Estimates for ideal, clean interfaces

titanium digermanide (001) on rhodium silicide (111)
functional: ML-predicted r²SCAN+rVV10
work of separation: 3.3 J m-2

silver(110) on zinc gallate (111)
functional: ML-predicted r²SCAN+rVV10
remark: this method failed a lab check: work of separation
work of separation: 1.75 J m-2